Predictions of a model fitted to DFT for known or invented materials (not simulated directly).

Calculations on 1L SnO supported on NiSi2(110) with ML-r2SCAN+rVV10 with HSE06 band edges (remark: this method failed a lab check) yield an n-type Schottky barrier height of 1.51 eV.
With ML-r2SCAN+rVV10 with HSE06 band edges, we obtain for 1L WSSe (Se side down) supported on Zn(10-10) (remark: this method failed a lab check) an n-type Schottky barrier height of 1.03 eV.
Calculations on 1L MoSSe (Se side down) supported on RuAl(110) with ML-r2SCAN+rVV10 with HSE06 band edges (remark: this method failed a lab check) yield an n-type Schottky barrier height of 0.92 eV.
With ML-r2SCAN+rVV10 with HSE06 band edges, we obtain for monolayer MoSi2N4 on Pd(111) (remark: this method failed a lab check) an n-type Schottky barrier height of 0.70 eV.
With ML-r2SCAN+rVV10 with HSE06 band edges, we obtain for 1L MoSSe (S side down) supported on NbS2 (remark: this method failed a lab check) an n-type Schottky barrier height of 1.55 eV.
With ML-r2SCAN+rVV10 with HSE06 band edges, we obtain for 1L ZrS3 supported on PdBi2 (remark: this method failed a lab check) an n-type Schottky barrier height of 0.06 eV.
With ML-r2SCAN+rVV10 with HSE06 band edges, we obtain for monolayer WSe2 on RhTe2 (remark: this method failed a lab check) an n-type Schottky barrier height of 1.26 eV.
With ML-r2SCAN+rVV10 with HSE06 band edges, we obtain for monolayer InSe on Re(0001) (remark: this method failed a lab check) an n-type Schottky barrier height of 0.68 eV.
Calculations on 1L MoSSe (S side down) supported on Al(110) with ML-r2SCAN+rVV10 with HSE06 band edges (remark: this method failed a lab check) yield an n-type Schottky barrier height of 0.27 eV.
Calculations on 1L Bi2Se3 supported on Fe(110) with ML-r2SCAN+rVV10 with HSE06 band edges (remark: this method failed a lab check) yield an n-type Schottky barrier height of -0.59 eV.
Calculations on 1L PdS2 supported on As(01-12) with ML-r2SCAN+rVV10 with HSE06 band edges (remark: this method failed a lab check) yield an n-type Schottky barrier height of 0.58 eV.
Calculations on 1L SnSe supported on Ag(110) with ML-r2SCAN+rVV10 with HSE06 band edges (remark: this method failed a lab check) yield an n-type Schottky barrier height of 0.58 eV.
Calculations on 1L InSe supported on Sb(0001) with ML-r2SCAN+rVV10 with HSE06 band edges (remark: this method failed a lab check) yield an n-type Schottky barrier height of 0.39 eV.
Calculations on monolayer WS2 on Sc(0001) with ML-r2SCAN+rVV10 with HSE06 band edges (remark: this method failed a lab check) yield an n-type Schottky barrier height of 0.62 eV.
Calculations on 1L WSSe (S side down) supported on AuIn2(111) with ML-r2SCAN+rVV10 with HSE06 band edges (remark: this method failed a lab check) yield an n-type Schottky barrier height of 0.42 eV.
Calculations on 1L WSSe (Se side down) supported on Mg(10-10) with ML-r2SCAN+rVV10 with HSE06 band edges (remark: this method failed a lab check) yield an n-type Schottky barrier height of 0.60 eV.